C<sub>12</sub>H<sub>16</sub>O<sub>5</sub> (space group P-1) by ML-r2SCAN+rVV10 -> formation energy -0.34 eV per atom